AgGeAsS4 (Imma) by ML-r2SCAN shifted to the HSE06 gap => estimated offset of the absorption onset above the band gap 0.717 eV